Formula & Symmetry & Method & Enthalpy of formation [eV/atom] \\
\hline
Mn$_{2}$Ga$_{6}$Si$_{2}$Ir$_{4}$W & P2$_{1}$/m & ML-r2SCAN & -0.40 \\
CsNp$_{6}$I$_{11}$ & P6$_{3}$22 & ML-r²SCAN+rVV10 & -1.31 \\